Estimates for ideal, clean interfaces

Crystal & Theory & Remark & Result \\
\hline
sulvanite-type Cu$_3$VSe$_4$(100) grown on matlockite-type CaHBr(001) & surrogate r²SCAN+rVV10 & - & work of separation (WoS) 0.45 J m⁻² \\
orthorhombic Ca$_2$Si(100) grown on hexagonal CdSe(0001)A & surrogate r²SCAN+rVV10 & - & work of separation (WoS) 1.16 J m⁻² \\
tetragonal PdHg(101) grown on tetragonal LuVO$_4$(100) & surrogate r²SCAN+rVV10 & this method failed a lab check: work of separation & work of separation (WoS) 0.55 J m⁻² \\
P4/mcc NbTe4(111) on Pn-3m SiC2N4(111) & surrogate r²SCAN+rVV10 & this method failed a lab check: work of separation & work of separation (WoS) 0.78 J m⁻² \\
hexagonal Ru(0001) grown on hexagonal perovskite Ba$_5$Ta$_4$O$_{15}$(0001) & surrogate r²SCAN+rVV10 & this method failed a lab check: work of separation & work of separation (WoS) 0.57 J m⁻² \\
Fm-3m Ni(100) on Pnma PtSi(011) & surrogate r²SCAN+rVV10 & - & work of separation (WoS) 3.55 J m⁻² \\
orthorhombic ScSi(010) grown on body-centered cubic Mo(110) & surrogate r²SCAN+rVV10 & - & work of separation (WoS) 3.33 J m⁻² \\
P63/mcm Sc5Ge3(10-10) on P-4m2 InGaAs2(112) [zincblende (110)] & surrogate r²SCAN+rVV10 & this method failed a lab check: work of separation & work of separation (WoS) 2.1 J m⁻² \\
tetragonal TiSb$_2$(101) grown on B2 PrHg(111) & surrogate r²SCAN+rVV10 & - & work of separation (WoS) 2.06 J m⁻² \\
tetragonal Ta$_2$B(101) grown on CrB-type NiB(010) & surrogate r²SCAN+rVV10 & - & work of separation (WoS) 4.35 J m⁻² \\
Na(110) on GeO2(101) (rutile structure) & surrogate r²SCAN+rVV10 & this method failed a lab check: a work of adhesion's change between two substrates & interfacial cleavage energy 2.66 J m⁻² \\
tetragonal Mo$_5$Si$_3$(110) grown on trigonal SiO$_2$(01$\bar{1}$1) & surrogate r²SCAN+rVV10 & this method failed a lab check: work of separation & work of separation (WoS) 2.07 J m⁻² \\
hexagonal ZnO(11$\bar{2}$0) grown on palmierite-type Ba$_3$V$_2$O$_8$(01$\bar{1}$5) & surrogate r²SCAN+rVV10 & - & work of separation (WoS) 0.86 J m⁻² \\
cubic ZrMo$_2$(100) grown on hexagonal Zn(0001) & surrogate r²SCAN+rVV10 & - & work of separation (WoS) 3.25 J m⁻² \\
cubic LaN(100) grown on tetragonal CuInS$_2$(101) & surrogate r²SCAN+rVV10 & - & work of separation (WoS) 1.02 J m⁻² \\
Cmcm VB(001) on Cmcm YSi(010) & surrogate r²SCAN+rVV10 & - & work of separation (WoS) 2.46 J m⁻² \\
orthorhombic BaCl$_2$(001) grown on NaCl-type KH(100) & surrogate r²SCAN+rVV10 & - & work of separation (WoS) 0.36 J m⁻² \\
orthorhombic ScAlO$_3$(001) grown on orthorhombic LiB$_3$O$_5$(100) & surrogate r²SCAN+rVV10 & - & work of separation (WoS) 2.15 J m⁻² \\
Pnma GeSe(001) on Pm-3m TlCl(110) & surrogate r²SCAN+rVV10 & - & work of separation (WoS) 0.28 J m⁻² \\
tetragonal Zr$_2$Si(001) grown on orthorhombic CaSc$_2$O$_4$(001) & surrogate r²SCAN+rVV10 & this method failed a lab check: work of separation & work of separation (WoS) 2.04 J m⁻² \\
rhombohedral Zr$_3$O(0001) grown on ilmenite-type CaSnO$_3$(0001) & surrogate r²SCAN+rVV10 & this method failed a lab check: work of separation & work of separation (WoS) 2.23 J m⁻² \\
cubic HfW$_2$(111) grown on cubic LaRu$_2$(111) & surrogate r²SCAN+rVV10 & - & work of separation (WoS) 5.17 J m⁻² \\
cubic VH$_2$(111) grown on orthorhombic MoGe$_2$(101) & surrogate r²SCAN+rVV10 & - & work of separation (WoS) 2.15 J m⁻² \\
cubic Co$_2$MnSi(110) grown on AlB2-type YbSi$_2$(11$\bar{2}$1) & surrogate r²SCAN+rVV10 & - & work of separation (WoS) 3.07 J m⁻² \\
orthorhombic Pd$_3$S(001) grown on D88 Ti$_5$Si$_3$(10$\bar{1}$0) & surrogate r²SCAN+rVV10 & - & work of separation (WoS) 4.56 J m⁻² \\
rhombohedral Ba$_3$As$_2$O$_8$(01$\bar{1}$2) grown on monoclinic MgWO$_4$(010) & surrogate r²SCAN+rVV10 & - & work of separation (WoS) 0.69 J m⁻² \\
orthorhombic YGe$_3$(021) grown on cubic CaF$_2$(110) & surrogate r²SCAN+rVV10 & this method failed a lab check: work of separation & work of separation (WoS) 0.4 J m⁻² \\
I4/mcm Nb5Si3(110) on P63/mmc Tc(10-10) & surrogate r²SCAN+rVV10 & - & work of separation (WoS) 4.82 J m⁻² \\
TaN(11$\bar{2}$0) [P$\bar{6}$m2] grown on cubic Si(111) & surrogate r²SCAN+rVV10 & this method failed a lab check: work of separation & work of separation (WoS) 2.99 J m⁻² \\
R-3m B13C2(01-12) on Pm-3m FeCo(110) & surrogate r²SCAN+rVV10 & - & work of separation (WoS) 4 J m⁻² \\
orthorhombic K$_2$PtS$_2$(001) grown on hexagonal BaAgSb(0001) & surrogate r²SCAN+rVV10 & - & work of separation (WoS) 0.92 J m⁻² \\
tetragonal FeGa$_3$(001) grown on cubic CaS(100) & surrogate r²SCAN+rVV10 & - & work of separation (WoS) 0.56 J m⁻² \\